Calculated results with some random noise added

| formula | space group | system | method | remark | result |
|---|---|---|---|---|---|
| β-Ga2O3 | - | single C atom replacing O with Be substituting for Ga as its nearest neighbour | approximate HSE06 | Be_Ga–C_O(+5) has rearranged away from the named sites; Be_Ga–C_O(+5) may not be converged | association energy for Be_Ga(+1) + C_O(+4) → Be_Ga–C_O(+5) 4.79 eV |
| monoclinic HfO2 | - | substitutional Si on the Hf sublattice beside a N atom occupying an O site | approximate HSE06 | N_O–Si_Hf(+5) can rearrange into a lower defect; N_O–Si_Hf(+4) has rearranged away from the named sites | ε(+5/+4) − E_V 0.3 eV |
| bulk 2H-MoS2 | P6_3/mmc | interstitial vanadium diffusion, q = +2, unpaired electrons: 3 | approximate DFT-HSE06 | r2SCAN's barrier changed by -0.14 eV from the smaller supercell to the larger, so it may not be converged in the cell's size | energy barrier for migration within the (0 0 1) plane 1.3 eV |
| GaN | - | O in interstitial configuration, q = 0, wurtzite | approximate HSE06 | - | kinetic barrier to long-range diffusion (within the (0 0 1) plane) 2.42 eV |
| α-Al2O3 | R-3c | F_O-Mg_Al complex | approximate HSE06 | - | binding energy of the neutral pair 8.2 eV |
| 4H-SiC | - | O_i-O_i complex | approximate HSE06 | - | distance of the 0/-2 level below the conduction band 0.81 eV |
| HfZrO4 | Pc | Sc on the Hf sublattice and a single Y atom replacing Hf on neighbouring sites, an ordered alloy | approximate HSE06 | - | binding energy of the pair in charge state -2 -0.33 eV |
| quartz (SiO2) | P3221 | one C atom in place of a host O atom next to the Na interstitial | approximate HSE06 | - | binding energy of the neutral pair 3.92 eV |
| Si | - | +1 state of mobile interstitial Zr, diamond-cubic, unpaired electrons: 3 | approximate r2SCAN | If the spin changes on the way, to 1 unpaired electrons, the barrier in r2SCAN could be as low as 2.15 eV; If the spin changes on the way, to 1 unpaired electrons, the barrier in HSE06 could be as low as 2.20 eV | diffusion barrier (in all three dimensions) 2.8 eV |
| crystalline InGaZnO4, with Ga and Zn ordered in rows | - | Li occupying one Zn site as a nearest neighbour of substitutional Al on the Ga site | approximate HSE06 | - | binding energy of the complex formed via Al_Ga(0) + Li_Zn(0) → Al_Ga–Li_Zn(0) -0.12 eV |
| 2H-AlN | - | Hf substituting for Al next to an empty N lattice site | approximate HSE06 | - | binding energy (positive if they attract) (Hf_Al(0) + v_N(-2) → Hf_Al–v_N(-2)) 3.74 eV |
| monoclinic ZrO2 | - | La on Zr's site next to Mg on Zr's site | approximate HSE06 | the host may rearrange around La_Zr–Mg_Zr(0); the host may rearrange around La_Zr–Mg_Zr(-1) | transition level below conduction band (0/-1) 4.14 eV |
| h-BN | - | carbon replacing a nitrogen atom next to a silicon atom occupying a boron site | approximate HSE06 | C_N–Si_B(-2) may not be converged | binding energy associated with C_N(-1) + Si_B(-1) → C_N–Si_B(-2) -0.14 eV |
| cubic Y2O3 | - | N_O-Si_Y complex | approximate HSE06 | - | transition level for +2/+1 relative to the VBM 2.14 eV |
| germanium | - | first-neighbour pair formed by one S atom in place of a host Ge atom and Al substituting for Ge | approximate HSE06 | - | ε(+1/0) − E_V 0.27 eV |
| ZrSiO4 | I41/amd | vacancy of O next to interstitial H | approximate HSE06 | - | binding energy in the neutral charge state 2.18 eV |